Surrogate-model predictions

Crystal, Symmetry, Case, Functional, Remark, Result
Si, Fd-3m, "Mn(i) carrying total charge +2, diamond-cubic", estimated r2SCAN, -, energy barrier for diffusion (excluding formation) 0.8 eV
bulk 2H-MoS2, -, "extra, interstitial Li atom beside Ti replacing a Mo atom", ML-HSE06, shallow levels aren't counted, 0/-1 level relative to the VBM 0.19 eV
wurtzite GaN, P63mc, complex of iron in place of one gallium atom and molybdenum replacing a gallium atom, ML-predicted HSE06, shallow levels aren't counted, thermodynamic charge transition level (+1/0) from the valence band 2.21 eV
zinc-blende InP, -, nearest-neighbour configuration of the B-on-In substitution and C occupying one P site, estimated HSE06, -, binding energy (positive if they attract) (B_In(0) + C_P(-1) + 3 h⁺ → B_In–C_P(+2)) -0.1 eV
α-Al2O3, -, Li-on-Al substitution next to S occupying one O site, ML-estimated HSE06, shallow levels aren't counted, -1/-2 level below the conduction band minimum 5.11 eV
litharge-type SnO, -, B at a Sn site paired with C on the O site, ML-HSE06, -, neutral-state association energy 0.76 eV
zinc-blende ZnTe, -, interstitial Cu next to interstitial H, ML-HSE06, shallow levels aren't counted, energy of the +2/0 transition below the conduction band bottom 1.57 eV
4H-SiC, P63mc, P_C-Te_C complex, ML-predicted HSE06, shallow levels aren't counted, ε(+3/+1) referenced to the valence band edge 2 eV
bulk hexagonal BN, -, In on B's site next to interstitial C, estimated HSE06, -, "energy lowering upon pairing, In_B(0) + C_i(+1) → In_B–C_i(+1) 0.96 eV"
zinc-blende GaAs, -, nearest-neighbor pair of Sr in place of one Ga atom and a Sb_Ga substitution, surrogate HSE06, -, binding energy (positive if they attract) (Fermi level at the conduction band's bottom) 0.55 eV
"zircon, ZrSiO4", -, substitutional Mg on the Si site with Ag at a site normally held by Zr as its nearest neighbour, ML-predicted HSE06, -, energy released by the reaction Ag_Zr(-2) + Mg_Si(-2) → Ag_Zr–Mg_Si(-4) -0.78 eV
monoclinic ZrO2, P21/c, first-neighbour pair formed by interstitial O and the La-on-Zr substitution, ML-HSE06, shallow levels aren't counted, energy of the +2/+1 transition above the valence band top 0.56 eV
anatase TiO2, -, I on the O sublattice and Se on the O sublattice on neighbouring sites, ML-HSE06, shallow levels aren't counted, (+5/+3) level measured from the valence band maximum 1.48 eV
2H-AlN, -, As_N-Cl_i pair, ML-HSE06, shallow levels aren't counted, +2/+1 thermodynamic level (from VBM) 0.93 eV
HfZrO4, Pc, "interstitial C atom directly beside a single Re atom replacing Zr, an ordered alloy", ML-predicted HSE06, shallow levels aren't counted, transition level below conduction band (-3/-4) 0.33 eV
rutile GeO2, -, Sb_Ge substitutional defect and substitutional Sc on the Ge site on neighbouring sites, ML-HSE06, -, binding energy for Sb_Ge(+1) + Sc_Ge(-1) → Sb_Ge–Sc_Ge(0) 0.48 eV
β-Ga2O3, C2/m, interstitial Li atom in the first coordination shell of an empty O lattice site, ML-HSE06, -, "complex binding energy, v_O(+2) + Li_i(+1) → v_O–Li_i(+3) -0.56 eV"
SnO2, -, "interstitial Br [-1], rutile", ML-r2SCAN, -, migration enthalpy 0.39 eV
rock-salt MgO, -, complex of zinc replacing a magnesium atom and a Cr_i interstitial, ML-HSE06, shallow levels aren't counted, ε(0/-1) above the valence band maximum 6.08 eV
BeO, -, "S_O-V_O pair [0], wurtzite", ML-estimated HSE06, -, migration energy 5.28 eV
wurtzite ZnO, -, single Ag atom replacing Zn and P on the O sublattice on neighbouring sites, estimated HSE06, -, binding energy (positive if they attract) (between neutral defects) 1.29 eV
α-quartz SiO2, -, interstitial C atom next to the V_Si defect, surrogate HSE06, -, binding energy of the complex formed via v_Si(-4) + C_i(0) → v_Si–C_i(-4) 2.36 eV
LaAlO3, R-3c, "0 state of mobile interstitial W, rhombohedral", ML-estimated HSE06, -, migration enthalpy 1.65 eV
zinc-blende ZnSe, -, B on Zn's site next to interstitial H, ML-estimated HSE06, -, binding energy (positive if they attract) (B_Zn(+1) + H_i(+1) → B_Zn–H_i(+2)) 0.14 eV